formula; symmetry; system; theory; remark; result
CoMnO2; R-3m; -; ML-r2SCAN+U; -; mean electron effective mass 0.7 m_e
amorphous indium hafnium gallium oxide (Hf/(In+Hf+Ga) = 0.2, Ga/(In+Hf+Ga) = 0.07); -; -; ML-r2SCAN+rVV10; a learned potential made the glass; Young's modulus 114 GPa
Cd (0001)/1L h-BN; -; -; ML-r2SCAN+rVV10 with HSE06 band edges; this method failed a lab check; electron barrier 2.4 eV
monolayer Bi2Te3 on Cr(110); -; -; ML-r2SCAN+rVV10; -; unrelaxed work of separation 3.4 J/m²
tetragonal BeZn3Te4; I-42m, tetragonal; Te-site N (N_Te); ML-r2SCAN+rVV10 with HSE06 band edges; further charges may be stable; transition level above valence band (0/-1) 0.1 eV
hexagonal magnesium arsenide; P63/mmc, hexagonal; As vacancy (V_As); ML-DD-RSH-CAM; further charges may be stable; transition level above valence band (+1/0) 1.6 eV
monoclinic AuNaS; C2/m, monoclinic; -; ML-r2SCAN meta-GGA; -; shear modulus 9 GPa
monoclinic Ta2S; P21/m, monoclinic; -; ML-r2SCAN+rVV10; without LO-TO splitting; highest zone-center phonon frequency 348 cm-1